Surrogate-model predictions

Compound & Theory & Remark & Ideal work of separation [J m-2] \\
\hline
vanadium(100) with a tantalum trisulfide (10-1) overlayer & surrogate r2SCAN+rVV10 & - & 3.47 \\
Fm-3m Al(110) on P63/mmc InGaO3(11-20) & surrogate r2SCAN+rVV10 & this method failed a lab check: work of separation & 2.25 \\
P21/m Ta2Se3(10-1) on P4/mbm Hf3Ge2(100) & surrogate r2SCAN+rVV10 & - & 1.5 \\
thorium monoselenide (100) with a niobium monoxide (100) overlayer & surrogate r2SCAN+rVV10 & - & 2.12 \\
yttrium diboride (11-20) with a β-MoTe$_2$(001) overlayer & surrogate r2SCAN+rVV10 & - & 1.05 \\
Im-3m Ta(100) on I-42d ZnSnAs2(110) & surrogate r2SCAN+rVV10 & this method failed a lab check: work of separation & 2.93 \\
Fm-3m Ag(100) on P-31m BaSb2O6(10-12) & surrogate r2SCAN+rVV10 & this method failed a lab check: work of separation & 1.02 \\
P63/m Nb3Te4(10-10) on P6/mmm LaGa2(0001) & surrogate r2SCAN+rVV10 & - & 1.65 \\